Ni2P2IrW2 (Ama2) by ML-r2SCAN → density of states at the Fermi energy 0.560 per eV per atom